Machine-learning estimates, not calculations

{"formula": "NiSi2 (111) [Fm-3m]/TaTe2 (20-1) [C2/m] stack", "xc": "ML-r²SCAN+rVV10", "interfacial work of separation [J m⁻²]": 0.71}
{"formula": "Na (110) [Im-3m]/TaSe3 (10-1) [P21/m] stack", "xc": "ML-r²SCAN+rVV10", "interfacial work of separation [J m⁻²]": 1.11}
{"formula": "Cmcm InPO4(011) on P-3m1 La2O3(01-11)", "xc": "ML-r²SCAN+rVV10", "interfacial work of separation [J m⁻²]": 1.24}
{"formula": "Cu2ZnGeTe4 (001) [I-4]/SrZrO3 (101) [Pnma] stack", "xc": "ML-r²SCAN+rVV10", "interfacial work of separation [J m⁻²]": 1.19}
{"formula": "CoSn2 (110) [I4/mcm]/ScPt (110) [Pm-3m] stack", "xc": "ML-r²SCAN+rVV10", "interfacial work of separation [J m⁻²]": 2.26}
{"formula": "W (110) [Pm-3n]/SiTe2 (10-10) [P-3m1] stack", "xc": "ML-r²SCAN+rVV10", "interfacial work of separation [J m⁻²]": 3.24}
{"formula": "K (110) [Im-3m]/RbI (100) [Fm-3m] stack", "xc": "ML-r²SCAN+rVV10", "remark": "this method failed a lab check: work of separation", "interfacial work of separation [J m⁻²]": 0.18}
{"formula": "ScGe (001) [Cmcm]/Mn2Au (110) [I4/mmm] stack", "xc": "ML-r²SCAN+rVV10", "interfacial work of separation [J m⁻²]": 2.13}
{"formula": "Pm-3m Ni3Si(111) on Fd-3m ScNi2(111)", "xc": "ML-r²SCAN+rVV10", "interfacial work of separation [J m⁻²]": 4.51}
{"formula": "MgBe2N2 (0001) [P-3m1]/CaF2 (111) [Fm-3m] stack", "xc": "ML-r²SCAN+rVV10", "interfacial work of separation [J m⁻²]": 0.47}
{"formula": "Ni3N (0001) [P6322]/CuRhO2 (10-14) [R-3m] stack", "xc": "ML-r²SCAN+rVV10", "remark": "this method failed a lab check: work of separation", "interfacial work of separation [J m⁻²]": 2.78}
{"formula": "ZrB12 (100) [Fm-3m]/ScS (100) [Fm-3m] stack", "xc": "ML-r²SCAN+rVV10", "interfacial work of separation [J m⁻²]": 2.44}
{"formula": "Hf (0001) [P63/mmc]/V3B4 (001) [Immm] stack", "xc": "ML-r²SCAN+rVV10", "interfacial work of separation [J m⁻²]": 5.23}
{"formula": "LaMg2 (100) [Fd-3m]/MnPd (001) [P4/mmm] stack", "xc": "ML-r²SCAN+rVV10", "interfacial work of separation [J m⁻²]": 2.67}
{"formula": "Sr2Nb5O9 (001) [P4/mmm]/Pt (111) [Fm-3m] stack", "xc": "ML-r²SCAN+rVV10", "interfacial work of separation [J m⁻²]": 2.48}
{"formula": "Hf5Si3 (10-10) [P63/mcm]/Ti6Ge5 (010) [Ibam] stack", "xc": "ML-r²SCAN+rVV10", "interfacial work of separation [J m⁻²]": 4.79}